PbTb₂Te₄ in Pnma, No. 62
functional: ML-r2SCAN+rVV10
valence-band hole effective mass: 0.6 mₑ

amorphous Ta₄₆As₃₄Ge₂₀
functional: ML-r2SCAN with HSE06's shift
remark: a learned potential made the glass; this method failed a lab check
estimated optical band gap (Tauc): 2.3 eV